Machine-learning estimates for possibly hypothetical materials (not simulated directly):

According to ML-r²SCAN, GaSb(110) with a CaSi overlayer has an interfacial energy of -0.28 J/m2. According to ML-r²SCAN, the (21-30) surface of sodium tin nitride NaSnN (space group P6_3mc) has a surface energy σ of 0.84 J/m2. At the ML-PBEsol+U level, orthorhombic copper niobate shows an εs of 27.0. At the ML-r²SCAN+rVV10 level, amorphous Sb45S55 (remark: a learned potential made the glass) shows a gravimetric density of 4.23 g/cm³. According to ML-GGA-PBEsol, K8Ca4Lu3V21As24 (space group C2/m) has an E_f of -0.69 eV atom⁻¹. According to ML-r²SCAN, amorphous B65Nb30Ni5 (remark: a learned potential made the glass) has a gravimetric density of 6.68 g/cm³. According to ML-r²SCAN, the Sr–Sn antisite pair in strontium indium tin oxide SrIn2SnO6 (space group R-3) (charge: 0) has a formation energy of a pair of neighbouring anti-site defects of 3.57 eV. At the ML-r²SCAN+rVV10 with HSE06 band edges level, the t-HfO2(001)/CdTe(100) heterojunction shows a valence band offset of HfO2 with respect to CdTe of -3.84 eV.